Approximate values from a learned model (not calculations).

Task: estimate the ML-r2SCAN meta-GGA result for a (001)-oriented CaFeIr surface (Imma).
Answer: work function 3.2 eV

Q: What does ML-r²SCAN+U+rVV10 give for MgFeNiP$_4$O$_{13}$ (P$\bar{3}$m1) (remark: without LO-TO splitting)?
A: The highest phonon wavenumber at q = 0 (without LO–TO splitting) is 1254 cm-1.

Q: What does ML-r²SCAN+rVV10 with HSE06 band edges give for Pm-3m ScPt(111) on P-31m Li2ZrF6(10-11), fit 4 (remark: this method failed a lab check)?
A: The Schottky barrier Φ$_n$ is 1.0 eV.

Q: What does ML-r²SCAN+rVV10 with HSE06 band edges give for orthorhombic Sr$_3$P$_4$ (010)/tetragonal Dy$_2$O$_2$Te (103) (remark: 4f levels left out)?
A: The valence-band offset (Sr$_3$P$_4$ minus Dy$_2$O$_2$Te) is 0.3 eV.

Q: What does ML-r2SCAN meta-GGA give for HfNbRh$_6$ (P4/mmm)?
A: The plasma energy is 5.6 eV.

Task: estimate the ML-r2SCAN meta-GGA result for Ge$_{16}$HF$_{31}$ (P1).
Answer: electron effective mass m* 3 m0

Task: estimate the ML-r²SCAN+rVV10 result for amorphous 35.1Ta$_2$O$_5$–64.9SrO (mol%) (remark: a learned potential made the glass).
Answer: formation energy E$_f$ -3.2 eV per atom

Task: estimate the ML-r²SCAN on a learned potential's paths result for O vacancy migration in LuO (P$\bar{6}$2m) (path: the easiest).
Answer: migration barrier 2.4 eV